| crystal | space group | case | method | remark | energy of defect formation with the Fermi level at the gap centre [eV] |
|---|---|---|---|---|---|
| InP | P63mc | As on P's site, in the growth that favours it most | ML-r2SCAN+rVV10 with HSE06 band edges | further charges may be stable | 0.05 |
| Ca3HfTh2As2P4 | P1, #1 | Th vacancy (V_Th), in the growth that favours it most | ML-r2SCAN+rVV10 with HSE06 band edges | further charges may be stable | 3.55 |